Compound & Symmetry & System & Theory & Remark & Result \\
\hline
Ga2 Hf3 Ni8 Rh4 Sb2 W3 & I-42m, #121 & - & ML-DFT-r2SCAN & - & ε∞ 21.5 \\
amorphous Sb50Al50 oxynitride with 20% N & - & - & an ML model of a learned potential & - & density (d) 4.35 g/cm3 \\
titanium silicon carbide on a gallium nitride (0001) substrate & - & - & ML-r2SCAN with HSE06 band edges & this method failed a lab check & n-type SBH 1.35 eV \\
Ca3LaP2O8 & Amm2 & - & ML-r2SCAN+U & - & average electron effective mass 2.9 m_0 \\
TaAl in contact with zirconia & - & - & ML-DFT-r2SCAN & a learned potential made the glass & unrelaxed W_sep 2.38 J/m^2 \\
calcium scandium silver oxide (Ca7Sc5AgO15) & I4/mmm, #139 & - & ML-DFT-r2SCAN & - & static dielectric constant 20.6 \\
Pm-3m ZrRu(110) on R-3m B6As(01-12) & - & - & ML-r2SCAN+rVV10 with HSE06 band edges & this method failed a lab check & n-type SBH 1.26 eV \\
intermetallic Ti3Rh2Ba & Cmmm, #65 & - & ML-DFT-r2SCAN & - & plasma frequency 2.90 eV \\
intermetallic Hf2Pd & I4/mmm, #139 & - & ML-DFT-r2SCAN & - & electron-phonon resistivity at 300 K 16.8 μΩ·cm \\
interface of β-Al0.5In0.25Ga1.25O3 with β-Ga0.5Al1.5O3, pseudomorphic on β-Al1.5In0.25Ga0.25O3(010) & - & - & an ML model of a dielectric-dependent hybrid with spin–orbit coupling & this method failed a lab check & Ev(β-Al0.5In0.25Ga1.25O3) - Ev(β-Al1.5Ga0.5O3) 0.28 eV \\
orthorhombic Ti6Ge5(010) covered by cubic LuMg(110), lattice match 2 & - & - & ML-r2SCAN+rVV10 & this method failed a lab check & work per unit area to separate the interface into two free surfaces 2.64 J/m^2 \\
FePtGa & Pnma & Ga and Pt on each other's sites, charge: 0 & ML-DFT-r2SCAN & - & ΔE for site exchange of a nearby atom pair 0.88 eV \\
high-temperature barium metasilicate (001)/rhombohedral barium titanate (11-20) & - & - & ML-r2SCAN+rVV10 with HSE06 band edges & - & Ev(BaSiO3) - Ev(BaTiO3) -0.40 eV \\
Au1 La1 S1 Se2 Sr1 & Fmmm, #69 & - & ML-DFT-HSE06 & - & ε∞ 6.93 \\
CoTi in contact with hafnium silicate & - & - & ML-DFT-r2SCAN & a learned potential made the glass; this method failed a lab check & effective metal work function 3.98 eV \\
Ni3Al8 & C2/c & (10-1) surface & ML-RPBE & - & RPBE adsorption energy of H -0.25 eV \\
amorphous SiO2–HfO2 dielectric stack incorporating a layer of Bi–P–O with cation fractions of 50% Bi and 50% P & - & - & ML-DFT-r2SCAN & a learned potential made the glass; this method failed a lab check; the HfO2 is largely crystalline & threshold voltage shift -0.684 V \\
melt-quenched amorphous Si0.55Te0.24Se0.21 & - & - & ML-r2SCAN with HSE06's shift & a learned potential made the glass; this method failed a lab check & estimated Tauc optical gap 1.40 eV \\
intermetallic Ti7Ga3 & C2/m, #12 & - & ML-DFT-r2SCAN & - & E_f -0.37 eV atom⁻¹ \\
ML zirconium triselenide/purple plague (111) & - & - & ML-r2SCAN+rVV10 with HSE06 band edges & this method failed a lab check & n-type SBH 0.28 eV \\
N dissolved in Cu at 800 K & - & - & ML-DFT-r2SCAN & - & free energy of solute segregation to grain boundaries -0.57 eV \\
CuMgYTe3 & P21/m & - & ML-r2SCAN+rVV10 & - & average electron effective mass 0.41 m_0 \\
largely disordered WAl in contact with alumina, interfacial oxygen 2 nm⁻² & - & - & ML-DFT-r2SCAN & a learned potential made the glass & unrelaxed W_sep 2.45 J/m^2 \\
cubic potassium hexachloroplatinate (111)/trigonal hafnium diselenide (0001) & - & - & ML-r2SCAN+rVV10 with HSE06 band edges & - & Ev(K2PtCl6) - Ev(HfSe2) -1.72 eV \\
SrMg2Zn6H26Ru4 & P-3m1 & - & ML-DFT-HSE06 & - & estimated band-gap energy 3.83 eV \\
bilayer ThTe2Br2 & - & - & ML-r2SCAN+rVV10 & this method failed a lab check & energy per unit area required to separate the layers 0.229 J/m^2 \\
O10 Sc2 Si4 Te1 & C2/c, #15 & - & ML-r2SCAN+rVV10 & - & modulus of rigidity 50 GPa \\
F6 Ge1 K2 & P-3m1, #164 & Sn_Ge & ML-r2SCAN with HSE06 band edges & further charges may be stable & (−/0) defect level above the top of the valence band 7.72 eV \\
melt-quenched amorphous Se0.88Si0.12 & - & - & ML-r2SCAN+D3 & a learned potential made the glass & estimated bandgap energy with band tails omitted 1.77 eV \\
La3Sn7 on an AlGaN2(0001) substrate & - & - & ML-DFT-r2SCAN & - & γ_int 0.94 J/m^2 \\
intermetallic Ta2Ag & I4/mcm, #140 & - & ML-PBEsol with spin–orbit coupling & - & electron-phonon resistivity at 300 K 44.5 μΩ·cm \\
Ba1 Ca3 O8(010) surface & P2/c, #13 & - & ML-DFT-r2SCAN & - & surface formation energy 0.59 J/m^2 \\